Estimates, from a fitted model

Columns: ML-estimated band-gap energy [electron volts]; ML-estimated bulk modulus [GPa]; ML-estimated high-frequency permittivity; ML-estimated volume per atom [Å³]
Ag<sub>2</sub>TiTe<sub>2.92</sub>Mo<sub>0.08</sub>O<sub>12</sub> | 2.8 92 4.3 13.34
R3m Sn<sub>0.2</sub>Ge<sub>0.8</sub>Se | 0.9 36.0 20 24.2
In<sub>0.7</sub>Ga<sub>0.3</sub>As<sub>0.2</sub>P<sub>0.8</sub> | 1.5 71 10 24.3
CaP<sub>0.2</sub>HF<sub>0.8</sub> | 3.3 54 3.6 13.85
Ba2MoSeO7 | 3.8 52 3.5 16.33
Sr<sub>7</sub>CuPt<sub>2</sub>O<sub>12</sub> | 1.8 113 4.3 14.20
Sr<sub>4</sub>V<sub>2</sub>(W<sub>2</sub>O<sub>7</sub>)<sub>3</sub> | 1.0 120 5.4 12.74
Sm<sub>2</sub>Hf<sub>2</sub>O<sub>7</sub> | 5.0 175 4.2 13.51
Ba<sub>2</sub>EuGeSe<sub>3</sub>S<sub>2</sub> | 2.1 40.0 5.3 28.6
NaAlCr4Se8 | 1.1 64 7.8 21.4
Fe0.96Mg0.04PtSe3 | 0.54 53 17 19.54
PtCOF<sub>2</sub> | 2.6 16.9 3.1 15.58
Sr0.3Ba0.7Mg2Sb2 | 1.1 36.1 9 31.5
Rb<sub>3</sub>Ag<sub>2</sub>Bi<sub>5</sub>S<sub>10</sub> | 1.1 40.3 10 26.8
In<sub>0.9</sub>Ga<sub>0.1</sub>As | 0.48 60 12 27.3
Ba<sub>2</sub>Zn<sub>3</sub>As<sub>2</sub>Se<sub>8</sub> | 2.1 32.2 6.2 27.6
KBi3Se5 | 0.48 32.9 15 29.8
BaCuO2 | 1.4 85 5.0 16.12
Gd<sub>1.2</sub>Sc<sub>0.8</sub>Se<sub>3</sub> | 1.2 70 9 24.4
Tl<sub>2</sub>HgI<sub>4</sub> | 2.4 13.1 5.8 39.5
Y<sub>2</sub>ZnTeO<sub>7</sub> | 4.4 168 3.8 12.10
Li4.7Ga0.3TeO6 | 4.7 88 3.1 9.16
KTa<sub>0.1</sub>Nb<sub>0.9</sub>O<sub>3</sub> | 3.2 131 4.7 13.22
FeIO4 | 2.2 57 4.9 13.83